Estimated by a model fitted to DFT

[surrogate HSE06] wurtzite GaN (P63mc), Lu on Ga's site next to Ti on Ga's site: complex binding energy (neutral pair from neutral constituents, > 0 is attractive) = 0.14 eV
[ML-HSE06] monoclinic HfO2, nearest-neighbor Co_i–V_O pair (remark: shallow levels aren't counted): (+/0) donor level above the valence band = 4.28 eV
[ML-predicted HSE06] β-Ga2O3 (C2/m), F on O's site next to Ga on O's site (remark: shallow levels aren't counted): (+/0) donor level above the valence band = 2.81 eV
[estimated HSE06] 4H-SiC (P6_3mc), nearest-neighbor S_C–Cl_Si pair: complex binding energy (Cl_Si[+] + S_C[2+] -> (Cl_Si-S_C)[3+], > 0 is attractive) = 0.2 eV